Fm-3m CaF2(110) on Pnma CaSnO3(010) / ML-r2SCAN+rVV10 with HSE06 band edges / valence offset (film less substrate) -2.59 eV
film of R-3m CuAlO2 (01-12) on Cmcm BaPdS2 (010) / ML-r2SCAN+rVV10 with HSE06 band edges / valence offset (film less substrate) -0.83 eV
film of F-43m ZnSe (110) on P6_3mc ZnO (11-20) / ML-r2SCAN+rVV10 with HSE06 band edges / valence offset (film less substrate) 1.28 eV
film of Fm-3m Li2Se (110) on Fd-3m Si (100) / ML-r2SCAN+rVV10 with HSE06 band edges / valence offset (film less substrate) -1.97 eV
film of Fm-3m K2Pt (111) on R-3m NaLuS2 (10-14) / ML-r2SCAN+rVV10 with HSE06 band edges / valence offset (film less substrate) 1.15 eV
film of Pnnm OsSb2 (101) on Fm-3m CaO (100) / ML-r2SCAN+rVV10 with HSE06 band edges / valence offset (film less substrate) 2.48 eV
film of Pa-3 PtP2 (100) on P2_1/c Ca3WO6 (001), lattice match 3 / ML-r2SCAN+rVV10 with HSE06 band edges / valence offset (film less substrate) 3.23 eV
P21/c La2Si2O7(011) on P3221 SiO2(10-11), fit 3 / ML-r2SCAN+rVV10 with HSE06 band edges / valence offset (film less substrate) 1.54 eV
film of Fm-3m NaBr (110) on Fd-3m Si (100) / ML-r2SCAN+rVV10 with HSE06 band edges / valence offset (film less substrate) -3.31 eV
film of F-43m BN (110) on Fm-3m BaS (100) / ML-r2SCAN+rVV10 with HSE06 band edges / valence offset (film less substrate) -1.73 eV
film of P-43m Cu3NbSe4 (110) on Fd-3m Si (100) / ML-r2SCAN+rVV10 with HSE06 band edges / valence offset (film less substrate) -0.75 eV
R-3m KNdS2(10-14) on P-1 Bi4O7(010) / ML-r2SCAN+rVV10 with HSE06 band edges (remark: 4f levels left out) / valence offset (film less substrate) 0.68 eV
P-3m1 Ag2BaS2(0001) on P-3m1 Ho2O2Se(01-11) / ML-r2SCAN+rVV10 with HSE06 band edges (remark: 4f levels left out) / valence offset (film less substrate) -0.16 eV
film of Fm-3m RbF (100) on Fm-3m Rb2S (110) / ML-r2SCAN+rVV10 with HSE06 band edges / valence offset (film less substrate) -4.01 eV
film of I4_1/amd CaCrO4 (100) on P4_2/nmc HfO2 (101) / ML-r2SCAN+rVV10 with HSE06 band edges / valence offset (film less substrate) -0.72 eV
film of Fm-3m CaF2 (111) on R-3 NiTiO3 (0001) / ML-r2SCAN+rVV10 with HSE06 band edges / valence offset (film less substrate) -3.10 eV
P-3m1 CaI2(0001) on P312 SrGeTeO6(11-22) / ML-r2SCAN+rVV10 with HSE06 band edges / valence offset (film less substrate) 1.56 eV
film of Fm-3m LiBr (100) on Fddd Ag2SeO4 (011) / ML-r2SCAN+rVV10 with HSE06 band edges / valence offset (film less substrate) 0.00 eV
film of Fm-3m Rb2PtCl6 (111) on Pn-3m Cu2O (111) / ML-r2SCAN+rVV10 with HSE06 band edges / valence offset (film less substrate) -1.62 eV
film of P6_3/mmc MoS2 (0001) on P4_2/mnm NiH2 (100) / ML-r2SCAN+rVV10 with HSE06 band edges / valence offset (film less substrate) 0.74 eV
film of Fd-3m Si (110) on F-43m CuBr (110) / ML-r2SCAN+rVV10 with HSE06 band edges / valence offset (film less substrate) 0.58 eV
film of I4_1/amd TiO2 (112) on P2_12_12_1 Ag2SiO3 (010), lattice match 2 / ML-r2SCAN+rVV10 with HSE06 band edges / valence offset (film less substrate) -1.15 eV
film of Fm-3m LaP (100) on Pnma MgB4 (001), lattice match 2 / ML-r2SCAN+rVV10 with HSE06 band edges / valence offset (film less substrate) -0.55 eV
film of R-3m Ba3P2O8 (0001) on P2_1/c La2Si2O7 (001) / ML-r2SCAN+rVV10 with HSE06 band edges / valence offset (film less substrate) 0.39 eV